trigonal Rb2FrI3 (space group P-3m1, #164)
functional: ML-r2SCAN shifted to the HSE06 gap + SOC
direct absorption edge (α = 10 μm⁻¹): 5.28 eV

CsYCdSe3 (space group Cmcm)
functional: ML-r2SCAN+rVV10 shifted to the HSE06 gap
α_dir(589 nm): 0.0 per μm

monoclinic Cu3ZrGe2 (space group C2/m, #12)
functional: ML-DFT-r2SCAN
transverse speed of sound: 2.61 km/s

tetragonal Rh2ZrMg (space group P4/mmm, #123)
functional: ML-DFT-r2SCAN
imaginary dielectric function ε2 (interband only) at 0.75 eV: 53

monoclinic Co2Ca2As2N (space group C2/m, #12)
functional: ML-DFT-r2SCAN
minimum unscreened plasma frequency: 1.38 eV

monoclinic ThCu2Sr2S5 (space group C2/m, #12)
functional: ML-DFT-r2SCAN
DOS effective mass md* of the conduction band: 0.72 m₀

Ni2TaGa (space group P63/mmc)
functional: ML-DFT-r2SCAN
Debye temperature (ΘD): 409 K

Li2KAg3As2 (space group R-3m)
functional: ML-r2SCAN+rVV10 shifted to the HSE06 gap
refractive index at 589 nm (E ⊥ c): 4.08